Learned estimates of DFT results for known or invented materials (not calculations)

TiAg2 (I4/mmm) by ML-r2SCAN → mean imaginary dielectric constant ε₂ due to interband transitions at wavelengths of 800 to 2500 nm 32.6
rhombohedral Ba2Ru2Ir (R-3m) by ML-r2SCAN+rVV10 → percentage of solar radiation absorbed by an opaque slab 51.3 %